Rough figures, taken from calculations and perturbed at random

At the approximate HSE06 level, a Ca–Cd defect pair (Ca_Ga–Cd_Ga) in hexagonal gallium mononitride shows an E_bind (Ca_Ga[0] + Cd_Ga[0] ⇌ (Ca_Ga-Cd_Ga)[0], energy released on pairing) of 0.43 eV.
According to approximate HSE06, a Ti–vacancy defect pair (Ti_Hf–Va_Hf) in hafnium(IV) oxide in Pca21, No. 29 (remark: the host may rearrange around Ti_Hf–v_Hf(-1); Ti_Hf–v_Hf can rearrange into a lower defect; the host may rearrange around v_Hf(-1); v_Hf can rearrange into a lower defect) has an E_bind (Ti_Hf[0] + Va_Hf[-] ⇌ (Ti_Hf-Va_Hf)[-], energy released on pairing) of 0.49 eV.
According to approximate HSE06, a S–vacancy defect pair (S_As–Va_Ga) in zinc-blende gallium monoarsenide in F-43m, No. 216 (remark: v_Ga can rearrange into a lower defect) has an E_bind (S_As[+] + Va_Ga[-] ⇌ (S_As-Va_Ga)[0], energy released on pairing) of 0.97 eV.
At the approximate HSE06 level, a Sr–W defect pair (Sr_Hf–W_Hf) in hafnium zirconate in Pc, No. 7 (modeled as an ordered alloy) shows an E_bind (Sr_Hf[2-] + W_Hf[-] ⇌ (Sr_Hf-W_Hf)[3-], energy released on pairing) of -0.16 eV.
According to approximate HSE06, a Hf–N defect pair (Hf_In–N_O) in bixbyite diindium trioxide has an E_bind (Hf_In[+] + N_O[0] ⇌ (Hf_In-N_O)[+], energy released on pairing) of 0.23 eV.
According to approximate HSE06, a complex of a B-on-C substitution and a vanadium-on-Si substitution in 4H-carborundum in P63mc, No. 186 has an E_bind (B_C[-] + vanadium_Si[-] ⇌ (B_C-vanadium_Si)[2-], energy released on pairing) of -0.77 eV.
At the approximate HSE06 level, a Mg–Te defect pair (Mg_Ga–Te_P) in zinc-blende gallium monophosphide shows an E_bind (neutral defects, energy released on pairing) of 2.76 eV.
At the approximate HSE06 level, a B–O defect pair (B_Si–O_N) in disilicon dinitride oxide in Cmc21, No. 36 shows an E_bind (neutral defects, energy released on pairing) of 5.63 eV.